Approximate values from a learned model for known or invented materials (not first-principles results).

When an Os/H-terminated diamond(111) Schottky junction is calculated with ML-r2SCAN meta-GGA, the interface energy is 2.56 J/m².
When a ScCo/c-BN(110) Schottky junction is calculated with ML-r2SCAN meta-GGA, the interface energy is 2.72 J/m².
We ran ML-r2SCAN meta-GGA on a Ti2Ga/GaP(110) Schottky junction and found that its interface energy is 0.23 J/m².
We ran ML-r2SCAN meta-GGA on an ErS/Si(001) Schottky junction and found that its interface energy is 0.74 J/m².
We ran ML-r2SCAN meta-GGA on a Gd3Si5/InAs(110) Schottky junction and found that its interface energy is -0.14 J/m².
We ran ML-r2SCAN meta-GGA on a V3Ir/β-Ga2O3(100) Schottky junction and found that its interface energy is 0.27 J/m².
We ran ML-r2SCAN meta-GGA on a TiNi/InAlP2(001) Schottky junction and found that its interface energy is -0.32 J/m².
When Ta on SiGe(110) is calculated with ML-r2SCAN meta-GGA, the interface energy is 0.37 J/m².